Properties predicted by machine learning for known or invented materials.

1. melt-quenched amorphous Y19Ge11.9Sc4.1Ti2.2O62.8: ML-r2SCAN meta-GGA (remark: a learned potential made the glass) form. energy -3.16 eV/atom
2. ZnInAsS in #160: ML-r2SCAN meta-GGA hole effective mass 0.37 m₀
3. Ge0.53125Si0.46875/Ge0.5Si0.5, (110) orientation, at the in-plane lattice constant of Si0.03Ge0.97: ML-HSE06+SOC (remark: this method failed a lab check) valence band lineup (Si0.46875Ge0.53125 measured from Si0.5Ge0.5) 0.03 eV
4. crystalline ZrW on amorphous HfO2: ML-r2SCAN meta-GGA (remark: a learned potential made the glass; this method failed a lab check) effective work function (EWF) 3.61 eV
5. amorphous Ge11In8Se81: ML-r2SCAN+rVV10 (remark: a learned potential made the glass) modulus of elasticity in tension 15.7 GPa
6. Fe6Pt3C in #166: ML-r2SCAN meta-GGA formation energy -0.08 eV/atom
7. La2Ni2SnTe in #122, (102) surface: ML-RPBE energy of hydrogen adsorption with the revised Perdew–Burke–Ernzerhof (RPBE) functional -0.67 eV
8. melt-quenched amorphous La/Si-doped Ta2O5 (15 cation % La and 6 cation % Si): ML-r2SCAN with HSE06's shift (remark: a learned potential made the glass; this method failed a lab check) predicted optical band gap (Tauc) 4.78 eV
9. RbYPo2 in #166: ML-r2SCAN meta-GGA direction-averaged phonon thermal conductivity of the isotopically pure crystal at 300 K from the Boltzmann transport equation with r2SCAN 2.07 W m-1 K-1
10. diniobium carbide (Nb2C) in #60, vacancy-mediated carbon self-diffusion, path: the easiest: ML-r2SCAN on a learned potential's paths migration energy barrier 3.15 eV
11. TiAl(101)/TiN(001) (rock salt structure) interface: ML-r2SCAN+rVV10 (remark: this method failed a lab check) interfacial work of separation 2.20 J/m²
12. Sr3As4Pd6PbS16 in #99, (101) surface: ML-r2SCAN meta-GGA surface energy σ 0.46 J/m²
13. CsBiMoSe5 in P21/c, (010) surface, from the bulk band edges: ML-r2SCAN+rVV10 VBM depth below vacuum 5.24 eV
14. copper indium telluride (CuInTe2) in #122, magnesium at the copper position: ML-r2SCAN+rVV10 with HSE06 band edges (remark: further charges may be stable) charge-state transition level (+1/0) referenced to the VBM 1.02 eV
15. CuS2/O-terminated diamond(111): ML-r2SCAN meta-GGA γ_int -2.04 J/m²
16. Pm-3m YPt3(111) on P21/c La2SiO5(100): ML-r2SCAN+rVV10 with HSE06 band edges (remark: this method failed a lab check) φBn 2.57 eV
17. Hf2SnTe2 in #11: ML-HSE06 hybrid DFT predicted bandgap 0.00 eV
18. cubic RbF(100)/cubic HfW2(110) junction: ML-r2SCAN+rVV10 (remark: this method failed a lab check) interfacial work of separation 1.17 J/m²
19. V4C2PS in P-6m2: ML-r2SCAN meta-GGA bulk elastic modulus 223 GPa
20. Pt3Sn(111) on BaWO4(101) (scheelite structure): ML-r2SCAN+rVV10 with HSE06 band edges φBn 3.13 eV
21. CaIrZnIn in #36: ML-r2SCAN meta-GGA electron-phonon resistivity at 300 K 27.4 micro-ohm cm
22. In2ON in #166: ML-r2SCAN meta-GGA formation energy -0.67 eV/atom
23. niobium trisulfide (NbS3) in #11: ML-r2SCAN and r2SCAN+rVV10 high-frequency dielectric constant ε∞ 10.5
24. Ge6AsFe3 in #36: ML-HSEsol (remark: without LO-TO splitting) maximum zone-center phonon frequency (no LO-TO splitting) 316 cm-1